Machine-learning estimates, not calculations

V₃B₄ (110)/LaGa₂ (101̄2) junction by ML-estimated r2SCAN+rVV10 => ideal work of separation (W_sep) 2.5 J m-2
NbAu₂ (112̄0)/CuAl (101̄) junction by ML-estimated r2SCAN+rVV10 => ideal work of separation (W_sep) 3.1 J m-2
Zr₃AlN (010)/TaIr₃ (110) junction by ML-estimated r2SCAN+rVV10 => ideal work of separation (W_sep) 5.5 J m-2
IrO₂ (100)/Cs (111) junction by ML-estimated r2SCAN+rVV10 => ideal work of separation (W_sep) 1.8 J m-2
P-4m2 AlInP2(100) [zincblende (110)] on Pm-3m BaZrO3(100) by ML-estimated r2SCAN+rVV10 => ideal work of separation (W_sep) 1.1 J m-2
Ir₃Si (101)/K (110) junction by ML-estimated r2SCAN+rVV10 => ideal work of separation (W_sep) 1.5 J m-2
NbB₂ (0001)/Pd₁₃Te₃ (111) junction by ML-estimated r2SCAN+rVV10 => ideal work of separation (W_sep) 4.3 J m-2
HfMo₂ (111)/MnGa (001) junction by ML-estimated r2SCAN+rVV10 => ideal work of separation (W_sep) 4.5 J m-2